Neural-network predictions for real and hypothetical materials (not calculations)

Task: estimate the ML-HSE06 result for Ba2MnPtO6 (space group P-3m1).
Answer: reflectivity below the band gap 0.13

Task: estimate the ML-r2SCAN with HSE06 band edges result for O on Sb's site in PtSiSb (space group Pbca) (in the growth that favours it most) (remark: further charges may be stable).
Answer: formation energy (charge 0, Fermi level at VBM) 4.3 eV

Q: What does ML-r²SCAN give for ZrMn2 (space group Cmcm)?
A: The average elastic wave velocity vm is 3.6 km s⁻¹.

Q: What does ML-r²SCAN give for Au6AgGe (space group I4/mmm)?
A: The localized surface plasmon resonance quality factor −ε1/ε2 at 633 nm is 0.9.

Q: What does ML-r²SCAN give for Ni3Ir (space group P2/m)?
A: The reflectance at 633 nm is 71 %.

Q: What does ML-r2SCAN shifted to the HSE06 gap give for K3N(O2)4 (space group I-42m)?
A: The long-wavelength refractive index is 1.55.

Task: estimate the ML-r2SCAN with HSE06 band edges result for a H interstitial defect in neodymium oxide bromide (NdOBr) (space group P4/nmm) (growth conditions giving the lowest defect formation energy) (remark: further charges may be stable).
Answer: formation energy (charge -1, Fermi level at VBM) 5.9 eV

Task: estimate the ML-r2SCAN+rVV10 result for AgBe2AlTe4 (space group I-42m).
Answer: electron m* (∥ c) 0.5 m0

Task: estimate the ML-r²SCAN result for W5GaSc2 (space group R-3m).
Answer: solar absorptance αs (opaque) 40 %

Task: estimate the ML-r²SCAN result for Rh2PtB2 (space group Cc).
Answer: elastic stiffness constant C11 322 GPa

Task: estimate the ML-r2SCAN+rVV10 with HSE06 band edges result for tetragonal CuGaSe2(101) on top of monoclinic Zn2V2O7(110).
Answer: barrier height for electrons going from Zn2V2O7 to CuGaSe2 0.5 eV

Task: estimate the ML-r²SCAN result for Mn2Al3Ge4B4W3 (space group Pmm2).
Answer: optical absorption per unit volume of a small spherical particle in water between 700 and 1350 nm 3.2 μm²/μm³

Q: What does ML-r²SCAN give for MnAu5Sb (space group C2/m)?
A: The reflectance at 550 nm is 66 %.

Task: estimate the ML-r²SCAN result for MnTi2Pt (space group P-6m2).
Answer: abs(P(EF)) 2 %

Q: What does ML-r2SCAN+rVV10 give for SnTe2Se3S3 (space group R3)?
A: The lattice vibrational free energy at 1000 K is -444 meV per atom.

Task: estimate the ML-r2SCAN+U result for Ag3MgNbO5 (space group P4mm).
Answer: volume per atom 14 Å^3/atom

Task: estimate the ML-r²SCAN result for La5Dy5Pd6 (space group I4/mcm).
Answer: Im ε_inter at ħω = 1.5 eV 25

Task: estimate the ML-r²SCAN result for NaCuZnF6 (space group P-31c).
Answer: elastic stiffness constant C13 36 GPa

Task: estimate the ML-r²SCAN result for Tb3CuSiS7 (space group P6_3) (remark: 4f levels left out).
Answer: estimated SOC-corrected band gap 2.0 eV

Q: What does ML-r2SCAN+U give for InTiPuO6 (space group P6_3)?
A: The spin wave (SW) bandwidth WSW is 7 meV.

Task: estimate the ML-HSE06 result for Ca2YTaN4 (space group P2/m).
Answer: estimated SOC-corrected band gap 0.8 eV

Task: estimate the ML-r²SCAN result for Ti4AuAlC2 (space group P-6m2).
Answer: lightness (L*) 73

Q: What does ML-r2SCAN+SOC give for CoSeCl (space group Pmmn)?
A: The band gap Eg including spin-orbit coupling (r2SCAN) is 0.2 eV.

Q: What does ML-r2SCAN+rVV10 and r2SCAN give for C2H5CdN3O5S (space group P-1)?
A: The IIR of the strongest band is 2094 km/mol.